Estimates, from a fitted model

For each compound: ML-estimated surface electron affinity [electron volts]; ML-estimated heat conductivity [W/(cm K)]; ML-estimated volume per atom [Å³ per atom]; ML-estimated highest phonon frequency [cm-1]
Sn0.8Pb0.2Se: 4.0 0.0079 27.3 108
Dy2Se5: 4.2 0.09 23.6 234
CuH2: 3.3 0.059 7.43 1763
Al2Sn3Te6: 4.0 0.0070 31.6 284
Mg(ZnN)2: 3.0 0.062 10.94 486